amorphous SiO2/HfO2 with a mixed-oxide dipole layer (50% Be, 50% Tm) by ML-r2SCAN (remark: a learned potential made the glass; this method failed a lab check; the HfO2 is largely crystalline) => threshold shift -0.133 V